Within ML-r2SCAN shifted to the HSE06 gap, Y3MnS6 [Cmc21] is found to have a long-wavelength limit of the optical refractive index n∞ of 2.86.